{"formula": "AuGa2Na2", "sg": "R-3m, #166", "xc": "ML-r2SCAN meta-GGA", "modulus of elasticity [GPa]": 44.8}